Sm4Ta5Nb5Sn4 (space group I4/m) was studied in ML-DFT (r2SCAN), where its resistivity ρ at 300 K equals 128 micro-ohm cm.

Within ML-DFT (r2SCAN), Mn16Sb3As2 (space group Cmmm) is found to have a resistivity ρ at 300 K of 78 micro-ohm cm.

Within ML-DFT (PBEsol), WMn2B4 (space group Immm, no. 71) is found to have a resistivity ρ at 300 K of 12.5 micro-ohm cm.

Y2Si (space group I4/mcm, no. 140) was studied in ML-DFT (r2SCAN), where its resistivity ρ at 300 K equals 60 micro-ohm cm.

Lu3GeS2 (space group Immm, no. 71) was studied in ML-DFT (r2SCAN), where its resistivity ρ at 300 K equals 18.4 micro-ohm cm.

Within ML-DFT (r2SCAN), LaHf3N4 (space group Pm-3m, no. 221) is found to have a resistivity ρ at 300 K of 23.0 micro-ohm cm.

LaZn3 (space group Fm-3m, no. 225) was studied in ML-DFT (r2SCAN), where its resistivity ρ at 300 K equals 28.6 micro-ohm cm.

Within ML-PBEsol with spin–orbit coupling, NiPd2 (space group Fd-3m, no. 227) is found to have a resistivity ρ at 300 K of 5.6 micro-ohm cm.

ZrNbB4 (space group Immm) was studied in ML-DFT (PBEsol), where its resistivity ρ at 300 K equals 6.7 micro-ohm cm.

Hf2ZrBeCo4 (space group Amm2, no. 38) was studied in ML-DFT (r2SCAN), where its resistivity ρ at 300 K equals 49 micro-ohm cm.

Within ML-DFT (r2SCAN), Na3CeAs (space group Pm) is found to have a resistivity ρ at 300 K of 51 micro-ohm cm.

Ta12Ga5Ir2Rh10Au (space group P4/mmm, no. 123) was studied in ML-DFT (PBEsol), where its resistivity ρ at 300 K equals 33.3 micro-ohm cm.

Within ML-DFT (r2SCAN), Au4Ge3 (space group I4_1/amd, no. 141) is found to have a resistivity ρ at 300 K of 38.7 micro-ohm cm.

Within ML-DFT (r2SCAN), Sc4Fe7Si (space group P-3m1, no. 164) is found to have a resistivity ρ at 300 K of 52 micro-ohm cm.

Y13In14Co4Mo3 (space group P63/mmc) was studied in ML-DFT (r2SCAN), where its resistivity ρ at 300 K equals 132 micro-ohm cm.

Within ML-DFT (r2SCAN), Sc2Ni3Al (space group Cmmm) is found to have a resistivity ρ at 300 K of 17.0 micro-ohm cm.

Nb3Co8Al (space group P3m1, no. 156) was studied in ML-DFT (r2SCAN), where its resistivity ρ at 300 K equals 111 micro-ohm cm.

Within ML-DFT (r2SCAN), Y2Zn2Ga3 (space group Cmcm, no. 63) is found to have a resistivity ρ at 300 K of 37.0 micro-ohm cm.

Ti2TlC MAX phase was studied in ML-DFT (r2SCAN), where its resistivity ρ at 300 K equals 11.7 micro-ohm cm.

Within ML-DFT (r2SCAN), Bi3Ga2Sn3 (space group P-62m, no. 189) is found to have a resistivity ρ at 300 K of 43.3 micro-ohm cm.

Within ML-DFT (PBEsol), Pa2AlRh5 (space group P4/mmm) is found to have a resistivity ρ at 300 K of 18.1 micro-ohm cm.

LiGd6Sc4Zn6Pt (space group P3m1, no. 156) was studied in ML-DFT (PBEsol), where its resistivity ρ at 300 K equals 137 micro-ohm cm.

Within ML-DFT (r2SCAN), Ho2Mg5Tc2Sn2 (space group Pbcm, no. 57) is found to have a resistivity ρ at 300 K of 90 micro-ohm cm.

TiMnRe2 (space group Fm-3m, no. 225) was studied in ML-DFT (PBEsol), where its resistivity ρ at 300 K equals 24.6 micro-ohm cm.

Within ML-PBEsol with spin–orbit coupling, CaIrSr2 (space group Cmcm) is found to have a resistivity ρ at 300 K of 33.8 micro-ohm cm.

Li3In2 (space group R-3m, no. 166) was studied in ML-DFT (r2SCAN), where its resistivity ρ at 300 K equals 11.9 micro-ohm cm.

Within ML-DFT (r2SCAN), Ba9Mg9Ag2Sn (space group Cmm2, no. 35) is found to have a resistivity ρ at 300 K of 129 micro-ohm cm.

Mg2In3GaCu2Rh8 (space group P-3) was studied in ML-DFT (r2SCAN), where its resistivity ρ at 300 K equals 6.6 micro-ohm cm.

Within ML-DFT (r2SCAN), Tb4GeSi3 (space group Pmm2, no. 25) is found to have a resistivity ρ at 300 K of 26.6 micro-ohm cm.

Ti3V2Al3 (space group Immm, no. 71) was studied in ML-DFT (r2SCAN), where its resistivity ρ at 300 K equals 72 micro-ohm cm.

W4Fe4Si3As (space group P-43m, no. 215) was studied in ML-DFT (r2SCAN), where its resistivity ρ at 300 K equals 55 micro-ohm cm.

La4Y4LuSc2Se11 (space group I-4, no. 82) was studied in ML-DFT (PBEsol), where its resistivity ρ at 300 K equals 65 micro-ohm cm.